Values estimated by a neural network for real and hypothetical materials (not first-principles results).

1. monoclinic tin(II) monofluorophosphate (SnPO3F) in #14, N_O: ML-HSE06 (remark: further charges may be stable) (+/0) CTL above the VBM 0.75 eV
2. rhombohedral AlCr2VS6 in #146, vanadium on the S site: ML-r2SCAN+rVV10 with HSE06 band edges (remark: further charges may be stable) (+/0) CTL above the VBM 1.12 eV
3. cubic C2S (Ca2SiO4) in #227, O_i: ML-r2SCAN with HSE06 band edges (remark: further charges may be stable) (+/0) CTL above the VBM 0.93 eV
4. orthorhombic strontium hafnium sulfide (SrHfS3) in #62, Nb_Hf: ML-r2SCAN with HSE06 band edges (remark: further charges may be stable) (+/0) CTL above the VBM 1.47 eV
5. Ta2Pt3Se8 in Pbam, Eu on Pt's site: ML-DD-RSH-CAM (remark: further charges may be stable) (+/0) CTL above the VBM 0.73 eV
6. Cu2SiS3 in Cc, Ni on Cu's site: ML-DD-RSH-CAM (remark: further charges may be stable) (+/0) CTL above the VBM 1.49 eV
7. monoclinic Cu2Ga2SeS3 in #5, Ge_Cu: ML-r2SCAN with HSE06 band edges (remark: further charges may be stable) (+/0) CTL above the VBM 1.62 eV
8. cuspidine (Ca4Si2O7F2), Pm_Ca: ML-HSE06 (remark: further charges may be stable; 4f levels left out) (+/0) CTL above the VBM 5.74 eV